Cr3Si5 (Fdd2) by ML-r²SCAN -> phonon-limited resistivity at 300 K 78 μΩ cm
Co8Te4PdPt (Cmcm) by ML-PBEsol + spin-orbit coupling -> phonon-limited resistivity at 300 K 67 μΩ cm
CuRhS2 (P-3m1) by ML-GGA-PBEsol -> phonon-limited resistivity at 300 K 49 μΩ cm
Sc4TiZn5 (P4/mmm) by ML-r²SCAN -> phonon-limited resistivity at 300 K 38 μΩ cm
Th4Pa8In3As3N6 (C2/m) by ML-r²SCAN -> phonon-limited resistivity at 300 K 87 μΩ cm
SnAs3 (R-3m) by ML-PBEsol + spin-orbit coupling -> phonon-limited resistivity at 300 K 30 μΩ cm
Hf2Ta2TiSe8 (Cm) by ML-r²SCAN -> phonon-limited resistivity at 300 K 134 μΩ cm
Sr3O2Cl (P-3m1) by ML-r²SCAN -> phonon-limited resistivity at 300 K 44 μΩ cm
YBi2 (Imma) by ML-r²SCAN -> phonon-limited resistivity at 300 K 48 μΩ cm
LuPbO (P4/nmm) by ML-GGA-PBEsol -> phonon-limited resistivity at 300 K 21 μΩ cm
NiAg3GeRu (P6/mmm) by ML-r²SCAN -> phonon-limited resistivity at 300 K 14 μΩ cm
V5Si3 (P63/mcm) by ML-r²SCAN -> phonon-limited resistivity at 300 K 98 μΩ cm
Y6Ag3Sn2Ir (Cmmm) by ML-r²SCAN -> phonon-limited resistivity at 300 K 67 μΩ cm
K2NaTaAu7 (Pm) by ML-PBEsol + spin-orbit coupling -> phonon-limited resistivity at 300 K 44 μΩ cm
Zr2NiSb4Ru6Rh3 (Cc) by ML-r²SCAN -> phonon-limited resistivity at 300 K 67 μΩ cm
BaIr2Zn2 (I4/mmm) by ML-r²SCAN -> phonon-limited resistivity at 300 K 38 μΩ cm
SrAl8Zn2Fe4Mo6 (P2) by ML-r²SCAN -> phonon-limited resistivity at 300 K 91 μΩ cm
CaNd3Cr14Te20 (Fm-3m) by ML-r²SCAN -> phonon-limited resistivity at 300 K 144 μΩ cm
La5Mg2 (C2/m) by ML-r²SCAN -> phonon-limited resistivity at 300 K 156 μΩ cm
Sc12NbAl9Ge (P4/mmm) by ML-r²SCAN -> phonon-limited resistivity at 300 K 52 μΩ cm
Ta18Nb4Ga3B12N9 (P63/mmc) by ML-r²SCAN -> phonon-limited resistivity at 300 K 51 μΩ cm
Mn9Cr3GaC7 (Cm) by ML-GGA-PBEsol -> phonon-limited resistivity at 300 K 131 μΩ cm
BaMn2AlSiGe3 (F222) by ML-r²SCAN -> phonon-limited resistivity at 300 K 96 μΩ cm
MnTi2S4 (C2/m) by ML-r²SCAN -> phonon-limited resistivity at 300 K 98 μΩ cm
ordered YV3C2Se0.25S0.75 (Cmcm) by ML-r²SCAN -> phonon-limited resistivity at 300 K 70 μΩ cm
Hf2FeB2 (P-1) by ML-PBEsol + spin-orbit coupling -> phonon-limited resistivity at 300 K 71 μΩ cm
Ti2As2N (Pmmn) by ML-r²SCAN -> phonon-limited resistivity at 300 K 38 μΩ cm
ScAlAu2 (Fm-3m) by ML-r²SCAN -> phonon-limited resistivity at 300 K 32 μΩ cm
Mn5Ga (C2/m) by ML-GGA-PBEsol -> phonon-limited resistivity at 300 K 73 μΩ cm
Pt2FeGa (I4/mmm) by ML-r²SCAN -> phonon-limited resistivity at 300 K 10 μΩ cm
Sr4Ta4MoH19 (I-43m) by ML-r²SCAN -> phonon-limited resistivity at 300 K 80 μΩ cm
Ti2Rh9Pd (Imm2) by ML-r²SCAN -> phonon-limited resistivity at 300 K 24 μΩ cm